Surrogate-model predictions

formula & functional & interface separation energy [J m-2] \\
\hline
LaZn$_5$ (10$\bar{1}$0) on Zr$_3$O (10$\bar{1}$1) & surrogate r²SCAN+rVV10 & 2.82 \\